Estimates from a network trained on simulations for materials that may not exist:

We ran ML-r2SCAN on Cd5Rb2As4 [Cmcm] (at 300 K) and found that its median group velocity vg of the heat carriers is 1.60 km/s.
When GaRa2GeN [P21/m] (at 300 K) is calculated with ML-r²SCAN+rVV10, the median group velocity vg of the heat carriers is 1.63 km/s.
We ran ML-r²SCAN+rVV10 on Au2SeS [Cm] (at 300 K) and found that its median group velocity vg of the heat carriers is 1.59 km/s.
When PbAgAlY2S6 [C2/m] (at 300 K) is calculated with ML-r2SCAN, the median group velocity vg of the heat carriers is 1.76 km/s.
When BeZnSe2 [Cm] (at 300 K) is calculated with ML-r2SCAN, the median group velocity vg of the heat carriers is 2.54 km/s.
When Ba3TiS6 [R3] (at 300 K) is calculated with ML-r2SCAN, the median group velocity vg of the heat carriers is 1.92 km/s.
When PbSbAsO4 [P-1] (at 300 K) is calculated with ML-r2SCAN, the median group velocity vg of the heat carriers is 1.53 km/s.
When ZnIn2Se2O2 [C2] (at 300 K) is calculated with ML-r²SCAN+rVV10, the median group velocity vg of the heat carriers is 2.00 km/s.
When ZnCd2Te3 [Pmma] (at 300 K) is calculated with ML-r2SCAN, the median group velocity vg of the heat carriers is 1.53 km/s.
We ran ML-r2SCAN on RuFeHf2Sb2 [I-42d] (at 300 K) and found that its median group velocity vg of the heat carriers is 2.46 km/s.
We ran ML-r2SCAN on NiSc4O7 [C2/c] (at 300 K) and found that its median group velocity vg of the heat carriers is 3.95 km/s.
When RhSbO4 [P21/c] (at 300 K) is calculated with ML-r2SCAN, the median group velocity vg of the heat carriers is 3.66 km/s.